Properties predicted by machine learning for materials that may not exist.

With ML-r²SCAN, we obtain for an AlSn gate on HfSiO4 (remark: a learned potential made the glass; this method failed a lab check) an effective work function of 4.14 eV.